Estimates for ideal, clean interfaces

Crystal	Theory	Remark	Work of separation [J/m²]
orthorhombic Ni3B(010)/cubic YH2(110)	ML-r2SCAN+rVV10	-	2.9
cubic LaPt2(100)/hexagonal SrPd5(10-10)	ML-r2SCAN+rVV10	-	3.6
I41/amd Mo2N(100) on P63/mmc Tc(10-10)	ML-r2SCAN+rVV10	-	4.3
cubic InSb(110)/orthorhombic LiC(101)	ML-r2SCAN+rVV10	-	0.3
tetragonal W2B(101)/hexagonal Hf(0001)	ML-r2SCAN+rVV10	-	5.4
hexagonal ZrNi3(10-10)/orthorhombic Ni3B(010)	ML-r2SCAN+rVV10	-	5.2
cubic Mo3Ge(110)/hexagonal Co(0001)	ML-r2SCAN+rVV10	-	4.2
hexagonal NiSb(0001)/pyrite-type PdSb2(100)	ML-r2SCAN+rVV10	-	2.2
Ti(0001) on a B-terminated rhenium diboride-type ReB2(0001) substrate	ML-r2SCAN+rVV10	this method has passed no lab check, and failed one on pairs that react	7.3
hexagonal Mn5Ge3(10-10)/TiSi2(010) [Cmcm]	ML-r2SCAN+rVV10	-	2.7
tetragonal InGaSb2(100) [zincblende (110)]/tetragonal AlInP2(112) [zincblende (110)]	ML-r2SCAN+rVV10	-	0.7
I-42d ZnCN2(110) on C2221 Y3TaO7(110)	ML-r2SCAN+rVV10	-	1
Pnma CaSnO3(100) on P-4m2 CdZnTe2(100) [zincblende (110)]	ML-r2SCAN+rVV10	-	0.5
B2 TiRe(110)/orthorhombic Sr3P4(010)	ML-r2SCAN+rVV10	this method failed a lab check: work of separation	2.5
Al3Sc(111) on a fluorite-type SrF2(111) substrate	ML-r2SCAN+rVV10	this method failed a lab check: a work of adhesion's change between two substrates	0.4
Im-3m Nb(110) on Fm-3m PtSn2(111)	ML-r2SCAN+rVV10	-	2.4
hexagonal Cd(10-10)/fcc Pt(100)	ML-r2SCAN+rVV10	-	3.6
orthorhombic VB(010)/trigonal CaMg2As2(0001)	ML-r2SCAN+rVV10	this method failed a lab check: work of separation	1.8
CuAu(101) on a FeSi-type CoSi(110) substrate	ML-r2SCAN+rVV10	this method has passed no lab check, and failed one on pairs that react	2.5
rhombohedral PdCoO2(01-12)/rutile IrO2(100)	ML-r2SCAN+rVV10	-	2.1
cubic InAs(111)A/tetragonal FeGa3(111)	ML-r2SCAN+rVV10	-	1.7
I41/amd Sn(110) on P4/nmm LaOF(001)	ML-r2SCAN+rVV10	this method failed a lab check: work of separation	0.6
cubic Co2MnGa(110)/tetragonal AuI(001)	ML-r2SCAN+rVV10	this method failed a lab check: work of separation	0.7
tetragonal CuAl2(211)/hexagonal Co(0001)	ML-r2SCAN+rVV10	-	3.7